ML estimates for possibly hypothetical materials

According to ML-r2SCAN+rVV10, glaserite-type K3ScV2O8 has an estimated band gap of 3.48 eV.

At the ML-r2SCAN meta-GGA level, Ga12GeP3O24 (space group Pnma) shows an estimated band gap of 0.00 eV.

According to ML-r2SCAN meta-GGA, Sc3Co5SiB12 (space group P42/ncm) has an estimated band gap of 0.00 eV.

At the ML-r2SCAN+U level, Sr3NiNb2O9 (strontium nickel niobate) (space group P-3m1) shows an estimated band gap of 3.20 eV.